Within ML-r²SCAN+rVV10 with HSE06 band edges, monolayer WSSe (S side down) supported on RuAl(110) (remark: this method failed a lab check) is found to have a φBn of 0.70 eV.

amorphous Fe63Zn37 oxide was studied in ML-r²SCAN (remark: a learned potential made the glass), where its εs equals 14.5.

amorphous Si82Al18 oxynitride with 10% N was studied in ML-r²SCAN with HSE06's shift (remark: a learned potential made the glass; this method failed a lab check), where its estimated E_Tauc equals 6.38 eV.

Within ML-HSE06+SOC, the In0.25Al0.375Ga0.375Sb/GaSb heterojunction, strained to GaSb (001) (remark: this method failed a lab check) is found to have a VBO (In0.25Al0.375Ga0.375Sb relative to GaSb) of -0.08 eV.